Task: estimate the ML-HSE06 hybrid DFT result for Ba$_{8}$Ni$_{3}$N$_{8}$ (C2/m, No. 12).
Answer: estimated bandgap 0.12 eV

Task: estimate the ML-r2SCAN meta-GGA result for Ni7Ir (P-6m2).
Answer: formation energy 0.05 eV per atom

Q: What does ML-HSE06, on the structure from r²SCAN+U give for BaTb$_{2}$NiO$_{5}$ (Immm, No. 71)?
A: The high-frequency dielectric constant is 4.13.

Q: What does ML-HSE06+SOC give for the interface of In$_{0.3125}$Ga$_{0.6875}$As$_{0.375}$Sb$_{0.625}$ with Al$_{x}$Ga$_{1-x}$Sb (x = 0.1875), coherently strained to (001)-oriented GaAs (remark: this method failed a lab check)?
A: The valence-band offset (In$_{0.3125}$Ga$_{0.6875}$As$_{0.375}$Sb$_{0.625}$ minus Al$_{0.1875}$Ga$_{0.8125}$Sb) is -0.14 eV.